Machine-learning estimates for materials that may not exist (not simulated directly).

Formula & Symmetry & Method & Remark & Estimated E_gap [eV] \\
\hline
monoclinic Mo3CrTi20O52 & C2/m & ML-HSE06 & - & 2.23 \\
tetragonal Fe5PaNa2O14 & P4/mmm & ML-HSE06 & - & 0.00 \\
orthorhombic CdTl2Te2 & Ibam & ML-HSE06+D3 & - & 1.31 \\
monoclinic TaLuO4 & P2/c & an ML model of an optimally tuned hybrid with spin-orbit coupling & - & 6.43 \\
triclinic BaSi2WO8 & P-1 & ML-GW (G0W0@r²SCAN) & - & 5.79 \\
rhombohedral Sc4Ca3O9 & R32 & ML-HSE06 & - & 5.26 \\
hexagonal Ba3SbN & P63/mmc & ML-HSE06 & - & 1.41 \\
orthorhombic CdMg2SeS2 & Cmc21 & ML-HSE06 & - & 3.41 \\
tetragonal AgDySb2 & P4/nmm & ML-HSE06 & 4f levels left out & 0.00 \\
CaYCo9TeRu2O17 & P1 & ML-HSE06 & - & 1.61 \\
orthorhombic Ba3B3N4SCl & Cmc21 & ML-HSE06 & - & 3.26 \\
Li6Tl3V2PSe12 & P-1 & ML-HSE06 & - & 1.91 \\